Read every value below as a machine-learned estimate of what the stated method would give, not as a calculation or measurement. Some random noise has been added.

For the Naᵢ–Znᵢ center in alpha-quartz silicon(IV) oxide (P3₂21), we find the ML-estimated HSE06 hybrid DFT binding energy of the complex (positive means attraction) for neutral pair from neutral constituents to be about 0.6 eV.
ML-estimated r2SCAN meta-GGA segregation energy (dopant energy at the best interface site minus that inside the semiconductor) for Zn occupying one Ge site placed at the a-Al$_{2}$Si$_{2}$O$_{7}$-on-Ge(100) interface (remark: an idealized interface; a learned potential made the glass): about -1.7 eV.
Within the ML-estimated HSE06 hybrid DFT approximation, the association energy for neutral pair from neutral constituents (energy cost of separating the pair) for Ta_i–Cl_i in α-quartz germanium dioxide takes the value 4.3 eV.
Within the ML-estimated r2SCAN meta-GGA approximation, the interface segregation energy (lowest-energy interface site minus semiconductor bulk site) for P on the Ge sublattice at the boundary between Ge(111) and a film of In (remark: an idealized interface) takes the value about -0.75 eV.
If you need the binding energy for neutral pair from neutral constituents (positive if bound) for the Be_Si–C_Si pair in zinc-blende SiGe (atomically ordered alloy), ML-estimated HSE06 hybrid DFT gives -0.1 eV.
